Surrogate-model predictions

## SrO(100)/Sr2ZnN2(001)
ML-predicted r2SCAN+rVV10 results
W_sep: 0.38 J/m²

## CrB4(001)/RuB2(001)
ML-predicted r2SCAN+rVV10 results
W_sep: 4.73 J/m²

## Fm-3m Al(111) on P63/mmc Ho(10-11)
ML-predicted r2SCAN+rVV10 results
W_sep: 2.5 J/m²

## Y2BiO2(001)/LaZn(111)
ML-predicted r2SCAN+rVV10 results
W_sep: 2.08 J/m²

## ZnSiO3(100)/AgScO2(11-20)
ML-predicted r2SCAN+rVV10 results
W_sep: 1.55 J/m²

## Fd-3m YIr2(100) on Cmcm CaPtO3(110)
ML-predicted r2SCAN+rVV10 results
remark: this method failed a lab check: work of separation
W_sep: 3.89 J/m²

## C2/m MgV2O6(001) on Fm-3m AgCl(110)
ML-predicted r2SCAN+rVV10 results
W_sep: 0.44 J/m²

## Ru(10-10)/Cu2CdSiTe4(001)
ML-predicted r2SCAN+rVV10 results
remark: this method failed a lab check: work of separation
W_sep: 2.09 J/m²

## CuGaSe2(101)/BeF2(10-10)
ML-predicted r2SCAN+rVV10 results
W_sep: 0.4 J/m²

## Na(110)/MgAl2O4(110)
ML-predicted r2SCAN+rVV10 results
remark: this method failed a lab check: work of separation
W_sep: 0.98 J/m²

## Sr3V2O8(0001)/InGaO3(0001)
ML-predicted r2SCAN+rVV10 results
W_sep: 0.6 J/m²

## TiC(100)/SrBi2O4(100)
ML-predicted r2SCAN+rVV10 results
remark: this method failed a lab check: work of separation
W_sep: 0.56 J/m²